Machine-learning estimates for materials that may not exist:

We ran ML-r2SCAN on Th3ZnB in Pm-3m and found that its CIELAB lightness L* is 85.5. When Sr2PtSc4Al3 in P-4m2 is calculated with ML-r2SCAN, the CIELAB lightness L* is 76.5. When rhombohedral Mg7Pt in R-3m, no. 166 is calculated with ML-r2SCAN, the CIELAB lightness L* is 92.0. We ran ML-r2SCAN on trigonal Au3GeY in P-3m1, no. 164 and found that its CIELAB lightness L* is 82.8.